Properties predicted by machine learning for known or invented materials.

Calculations on a substitutional Al impurity at the Mg site (AlMg) in tetragonal GaMg2CuSe4 [I-42m] with ML-hybrid DFT (HSE06) (remark: further charges may be stable) yield an ε(+1/0) − E_v of 2.21 eV.
With ML-hybrid DFT (HSE06), we obtain for a substitutional As impurity at the Cr site (AsCr) in monoclinic Sr2CrO8Se2Cl [P2_1] (remark: further charges may be stable) an ε(+1/0) − E_v of 2.58 eV.
With ML-r²SCAN+rVV10 with HSE06 band edges, we obtain for O on As's site in Ca2MgAs2 [Cmc21] (remark: further charges may be stable) an ε(+1/0) − E_v of 1.49 eV.
Calculations on the Hf self-interstitial (Hf_{i}) in tetragonal HfSrN2 [P4/nmm] with ML-hybrid DFT (HSE06) (remark: further charges may be stable) yield an ε(+1/0) − E_v of 2.53 eV.
With ML-r²SCAN with HSE06 band edges, we obtain for interstitial H (H_{i}) in orthorhombic SnIn2S5 [Cmcm] (remark: further charges may be stable) an ε(+1/0) − E_v of 1.66 eV.
With ML-hybrid DFT (HSE06), we obtain for an O-on-Li antisite (OLi) in monoclinic InLi5O4 [P2/m] (remark: further charges may be stable) an ε(+1/0) − E_v of 1.49 eV.
Calculations on a substitutional F impurity at the Te site (FTe) in trigonal InSiTe3 [P-31m] with ML-hybrid DFT (HSE06) (remark: further charges may be stable) yield an ε(+1/0) − E_v of 1.00 eV.
With ML-DD-RSH-CAM, we obtain for a Sb-on-Se antisite (SbSe) in triclinic GeSb2Se6 [P1] (remark: further charges may be stable) an ε(+1/0) − E_v of 0.74 eV.
With ML-hybrid DFT (HSE06), we obtain for interstitial H in Cu2ZnIn2O5 [Cm] (remark: further charges may be stable) an ε(+1/0) − E_v of 1.16 eV.
Calculations on a substitutional Se impurity at the As site (SeAs) in cubic GaIn3As4 [P-43m] with ML-hybrid DFT (HSE06) (remark: further charges may be stable) yield an ε(+1/0) − E_v of 0.58 eV.
With ML-r²SCAN with HSE06 band edges, we obtain for F on Se's site in BiRuSe [P21/c] (remark: further charges may be stable) an ε(+1/0) − E_v of 0.51 eV.
Calculations on a substitutional O impurity at the As site (OAs) in orthorhombic MgBa2As2 [Cmc2_1] with ML-hybrid DFT (HSE06) (remark: further charges may be stable) yield an ε(+1/0) − E_v of 1.33 eV.